Surrogate-model predictions

## α-B6O(01-12)/orthorhombic TlF(100) interface
ML-predicted r2SCAN+rVV10 results
work of separation: 0.96 J/m²

## Pu2C3-type Y2C3(100)/orthorhombic Sr2In2O5(100) interface
ML-predicted r2SCAN+rVV10 results
remark: this method failed a lab check: work of separation
work of separation: 3.48 J/m²